ML estimates for real and hypothetical materials

With ML-r²SCAN+U, we obtain for Sr2CaNi3F12 (space group C2/m, monoclinic) a CBM effective mass of 12.1 m₀.